Surrogate-model predictions

crystal & space group & system & method & remark & result \\
\hline
4H-SiC & - & S(C) diffusing via V(C) in charge state -2 & surrogate r2SCAN & - & migration barrier 3.99 eV \\
bixbyite Sc2O3 & - & interstitial Pd, q = 0 & ML-r2SCAN & - & migration barrier 0.73 eV \\
monoclinic ZrO2 & P21/c & N-on-O substitution next to C at a site normally held by Zr & ML-estimated HSE06 & - & neutral-state association energy 1.25 eV \\
Si-I & - & Zn occupying one Si site as a nearest neighbour of N at an interstitial site & ML-HSE06 & shallow levels aren't counted & location of ε(+1/0) above the valence band edge 0.28 eV \\
wurtzite GaN & P63mc & complex of one Fe atom in an interstitial position and Y on the Ga sublattice at nearest-neighbour separation & ML-HSE06 & - & binding energy (positive if they attract) (Y_Ga(0) + Fe_i(+2) → Y_Ga–Fe_i(+2)) 0.28 eV \\
GaP & - & B interstitial [0], zinc-blende & surrogate HSE06 & - & activation energy for migration 0.91 eV \\
Ge & Fd-3m & F interstitial in the +1 charge state, diamond-cubic & ML-estimated r2SCAN & - & migration barrier 1.27 eV \\
zinc-blende SiGe & F-43m & S on Si's site next to interstitial F, an ordered alloy & estimated HSE06 & - & complex binding energy for total charge 0 0.63 eV \\
sapphire (Al2O3) & - & yttrium on the aluminum site next to a nitrogen interstitial & ML-HSE06 & - & binding energy (positive if they attract) (Fermi level at the conduction band's bottom) 0.35 eV \\
beta-Ga2O3 & C2/m & Nb_Ga-Cl_i complex & ML-estimated HSE06 & shallow levels aren't counted & charge transition level (+1/0) below the conduction band minimum 0.77 eV \\
alpha-quartz SiO2 & P3221 & nearest-neighbour pair of a single Al atom replacing Si and Y on the Si sublattice & ML-predicted HSE06 & - & charge-neutral pair binding energy 1.17 eV \\
CaF2 & Fm-3m & In on the Ca site paired with a Sn_Ca substitution & ML-predicted HSE06 & - & energy released by the reaction In_Ca(+1) + Sn_Ca(+2) → In_Ca–Sn_Ca(+3) -0.54 eV \\
zinc-blende BAs & - & mobile interstitial Re [0] & surrogate r2SCAN & - & migration enthalpy 2.15 eV \\
polar orthorhombic HfO2 & - & Ru in interstitial configuration in the +2 charge state & estimated HSE06 & - & migration energy 3.11 eV \\
wurtzite AlN & - & complex of N at an interstitial site and Mn on the Al sublattice at nearest-neighbour separation & estimated HSE06 & shallow levels aren't counted & transition level below conduction band (+1/0) 3.97 eV \\
Hf0.5Zr0.5O2 in hafnia's polar orthorhombic form, with Hf and Zr in alternate (001) planes & - & lithium on the hafnium site paired with titanium at a zirconium site & estimated HSE06 & - & binding energy (attraction positive) for Li_Hf(-3) + Ti_Zr(-1) → Li_Hf–Ti_Zr(-4) -0.31 eV \\
bulk 2H-WS2 & - & complex of Mo at a W site and substitutional P on the S sublattice & surrogate HSE06 & - & binding energy for Mo_W(0) + P_S(0) → Mo_W–P_S(0) -0.01 eV \\
rock-salt MgO & - & Cl_O + V_O complex carrying total charge +3 & ML-estimated HSE06 & - & diffusion barrier 2.25 eV \\
beta-Si3N4 & P63/m & La substituting for Si paired with Sn substituting for Si & estimated HSE06 & - & energy gain upon La_Si(-1) + Sn_Si(0) → La_Si–Sn_Si(-1) -0.04 eV \\
ZrN & Fm-3m & Ru on the Zr site paired with a Zr vacancy, rock-salt & ML-estimated r2SCAN & - & migration barrier 3.67 eV \\
wurtzite ZnO & - & P on the Zn sublattice directly beside Cl at a site normally held by O & ML-predicted HSE06 & shallow levels aren't counted & +4/+2 ionization level above the VBM 1.16 eV \\
ZnSe & F-43m & W on the Zn site paired with a Zn vacancy, q = -3, zinc-blende & ML-r2SCAN & - & kinetic barrier to long-range diffusion 1.59 eV \\
TiSi2 & Fddd & palladium migration by the vacancy mechanism, C54, on Si's site, paired with a vacancy of Si & ML-r2SCAN & - & migration enthalpy 1.24 eV \\
diamond & - & Au in place of one C atom paired with a H interstitial & ML-estimated HSE06 & - & association energy for Au_C(-1) + H_i(0) → Au_C–H_i(-1) 2.89 eV \\
tetragonal SrTiO3 & - & Y at a Sr site paired with a Sr vacancy & estimated HSE06 & shallow levels aren't counted & transition level above valence band (+1/-1) 0.65 eV \\
rutile TiO2 & - & first-neighbour pair formed by the O monovacancy and one O atom in place of a host Ti atom & estimated HSE06 & shallow levels aren't counted & ε(0/-2) referenced to the valence band edge 2.99 eV \\
zinc-blende CdTe & - & I on the Te site beside I replacing a Te atom & ML-HSE06 & - & binding energy, neutral complex from neutral partners -0.21 eV \\
zinc-blende ZnTe & - & nearest-neighbor pair of a Cu interstitial and Al substituting for Zn & estimated HSE06 & shallow levels aren't counted & +2/0 ionization level above the VBM 1.51 eV \\
rutile SnO2 & - & first-neighbour pair formed by Si occupying one Sn site and Al substituting for Sn & surrogate HSE06 & shallow levels aren't counted & E_C − ε(+2/+1) 2.77 eV \\
bixbyite In2O3 & - & complex of Ta substituting for In and interstitial Co & ML-predicted HSE06 & shallow levels aren't counted & transition level below conduction band (+4/+3) 1.33 eV \\
romarchite (SnO) & - & complex of Li substituting for Sn and N substituting for O & ML-estimated HSE06 & shallow levels aren't counted & ε(0/-1) referenced to the valence band edge 0.35 eV \\
InGaZnO4 & P2/m & nearest-neighbour pair of Si on the O sublattice and the Al-on-Zn substitution, an ordered alloy & ML-estimated HSE06 & - & complex binding energy, Al_Zn(+1) + Si_O(-2) → Al_Zn–Si_O(-1) 1.13 eV \\